{"formula": "HTaPtN", "sg": "Pmmm, no. 47", "case": "(011) slab", "xc": "ML-PBEsol", "surface energy σ [J m-2]": 1.31}
{"formula": "MgIrAs", "sg": "Pnma", "case": "(011) surface", "xc": "ML-r2SCAN", "surface energy σ [J m-2]": 0.88}
{"formula": "tin selenide (SnSe)", "sg": "Cmc2₁, no. 36", "case": "(130) slab", "xc": "ML-r²SCAN+rVV10", "surface energy σ [J m-2]": 0.35}
{"formula": "Y₈AlBBr₁₀", "sg": "P4₂/mcm, no. 132", "case": "(102) slab", "xc": "ML-r²SCAN+rVV10", "surface energy σ [J m-2]": 0.42}
{"formula": "molybdenum monoxide (MoO)", "sg": "P6̄2m, no. 189", "case": "(213̄0) slab", "xc": "ML-r2SCAN", "surface energy σ [J m-2]": 1.50}
{"formula": "BaSrAu₄ intermetallic", "sg": "Immm, no. 71", "case": "(011) slab", "xc": "ML-PBEsol", "surface energy σ [J m-2]": 0.64}
{"formula": "CoMo2Cu9", "sg": "P-3m1", "case": "(01-12) surface", "xc": "ML-r2SCAN", "surface energy σ [J m-2]": 1.93}
{"formula": "MnRh intermetallic", "sg": "P4/mmm, no. 123", "case": "(100) slab", "xc": "ML-r2SCAN", "surface energy σ [J m-2]": 2.30}